Estimates, from a fitted model

ML-estimated hardness [GPa]
Ce5Mg3Ni, 1.55
Nb0.82Pb0.18, 4.15
TbTe6, 1.20
C2/c CuAsPd, 2.95
GePt3Co12, 3.78
HfSiO, 11.9
Mo0.768Ti0.032B1.95C0.05, 20.1
Sn5Au6, 2.17
MoP3, 10.7
SnMo2C, 3.82
Ir0.989Pt0.009Os0.01Sb0.993S0.993, 13.0
Ta2.02Mn0.98, 9.1
TiO3, 6.7
Tl4PbSn3, 0.52
Tb2Se3, 2.87
Al2P, 4.19
Li2Ca2Mo3O12, 3.88
GeB4, 23.8
ZrErB4, 15.8
La2Ir2O7, 9.8
Fm-3m Ni0.68Cr0.32, 2.49
Ti0.18W0.82C, 28.8
Li6Hf2ZnO8, 6.6
C2/c TeAuF, 1.44